Neural-network predictions:

Within ML-DFT-r2SCAN, the MgCd4Te5(11-20) surface (space group R3m) is found to have an ionization energy of 5.67 eV.